Estimates for ideal, clean interfaces

La(001) on Si2N2O(010) (sinoite structure); surrogate r2SCAN+rVV10 (remark: this method failed its lab check); interface separation energy: 2.66 J m-2
tetragonal CuAl2 (110) grown on tetragonal MnPt (001); surrogate r2SCAN+rVV10; work of separation per unit area: 3.56 J m-2
cubic SrCl2 (111) grown on cubic AlSb (111)B; surrogate r2SCAN+rVV10; work of separation per unit area: 0.28 J m-2
orthorhombic Pd3B (001) grown on hexagonal Hf (0001); surrogate r2SCAN+rVV10; work of separation per unit area: 4.36 J m-2
film of Ni (111) on N-ended Ti3AlN (001) (antiperovskite type); surrogate r2SCAN+rVV10 (remark: this method has passed no lab check, and failed one on pairs that react); interface separation energy: 3.77 J m-2
orthorhombic Ru5Si3 (010) grown on trigonal Ge2As2Te5 (0001); surrogate r2SCAN+rVV10 (remark: this method failed a lab check: work of separation); work of separation per unit area: 1.46 J m-2
tetragonal TiAl (001) grown on SiO2 (100) [P41212]; surrogate r2SCAN+rVV10 (remark: this method failed a lab check: work of separation); work of separation per unit area: 3.25 J m-2
rhombohedral SbI3 (01-12) grown on hexagonal Li3P (10-10); surrogate r2SCAN+rVV10; work of separation per unit area: 0.87 J m-2
trigonal SnSe2 (0001) grown on cubic AlP (100); surrogate r2SCAN+rVV10; work of separation per unit area: 0.4 J m-2
tetragonal MoB (001) grown on orthorhombic HfSi2 (010); surrogate r2SCAN+rVV10; work of separation per unit area: 3.98 J m-2
Pm-3m ZrRh3(111) on P-3m1 ZrS2(0001); surrogate r2SCAN+rVV10 (remark: this method failed a lab check: work of separation); work of separation per unit area: 1.92 J m-2
P-3m1 Pr2O3(0001) on P63/mmc TlInS2(0001); surrogate r2SCAN+rVV10; work of separation per unit area: 0.33 J m-2
Fm-3m ThSe(100) on Im-3m Ir3Ge7(110); surrogate r2SCAN+rVV10; work of separation per unit area: 2.07 J m-2
hexagonal Nb2AlC (0001) grown on hexagonal CoSn (10-10); surrogate r2SCAN+rVV10; work of separation per unit area: 4.45 J m-2
tetragonal VNi3 (001) grown on orthorhombic PtSi (100); surrogate r2SCAN+rVV10; work of separation per unit area: 4.28 J m-2
tetragonal VNi3 (101) grown on hexagonal NbSi2 (10-10); surrogate r2SCAN+rVV10; work of separation per unit area: 5.02 J m-2
cubic HoTl (110) grown on hexagonal Sr (10-10); surrogate r2SCAN+rVV10; work of separation per unit area: 1.4 J m-2
P-3m1 Pr2O2S(01-11) on Immm LiC(101); surrogate r2SCAN+rVV10; work of separation per unit area: 0.93 J m-2
hexagonal Hf2S (10-12) grown on tetragonal BaS3 (100); surrogate r2SCAN+rVV10 (remark: this method failed a lab check: work of separation); work of separation per unit area: 3.89 J m-2
P63/mmc Zr(10-11) on Pm-3m BaMoO3(110); surrogate r2SCAN+rVV10; work of separation per unit area: 3.12 J m-2
SiC (100) [F-43m] grown on hexagonal GaS (0001); surrogate r2SCAN+rVV10; work of separation per unit area: 1.01 J m-2
cubic LuIr2 (100) grown on orthorhombic CaSnO3 (100); surrogate r2SCAN+rVV10 (remark: this method failed a lab check: work of separation); work of separation per unit area: 2.53 J m-2
cubic InAs (110) grown on orthorhombic InOF (101); surrogate r2SCAN+rVV10; work of separation per unit area: 0.85 J m-2
orthorhombic NiSb2 (010) grown on rhombohedral TeO3 (01-12); surrogate r2SCAN+rVV10 (remark: this method failed a lab check: work of separation); work of separation per unit area: 1.85 J m-2